Estimates for ideal, clean interfaces

ML-predicted r²SCAN+rVV10 predicts that a hexagonal Ru(10-10)/cubic CoSi(100) stack has a work of separation of 4.61 J/m².
ML-predicted r²SCAN+rVV10 gives a cubic Rb3AuO(110)/cubic GaP(110) stack a work of separation of 0.46 J/m².